According to ML-r2SCAN meta-GGA, Mg2Mn3Co2IrPt4 (I4/mmm) has a density of states at the Fermi level of 0.417 per eV per atom. According to ML-r2SCAN meta-GGA, Sr2AlZn2Fe4Cu (I-4m2) has a density of states at the Fermi level of 0.536 per eV per atom.